Machine-learning estimates, not calculations

[ML-estimated r2SCAN+rVV10] Sc2C (0001) with a LiGa (111) overlayer: ideal work of separation = 1.62 J/m2
[ML-estimated r2SCAN+rVV10] Be (0001) with a TmAu (100) overlayer: ideal work of separation = 2.9 J/m2